# Values estimated by a neural network for known or invented materials (not simulated directly)

| Formula | Space group | Functional | Result |
|---|---|---|---|
| Rb₄CsSbCl₁₂ | #123 | ML-r2SCAN + spin-orbit coupling | coefficient α of the linear-in-k spin splitting in the conduction band 0.000 eV Å |
| ScMo₄ | #166 | ML-r2SCAN | volume-specific absorption cross-section σ_abs/V of a small sphere in H₂O (400–700 nm) 10 μm²/μm³ |